ML-r2SCAN gives La2Ni4SiSb3 (P-4m2) a volume per atom of 19.2 Å3/atom.
ML-HSE06 predicts that a gallium mononitride(100) slab (Fm-3m) (from the bulk band edges) has an EA of 3.17 eV.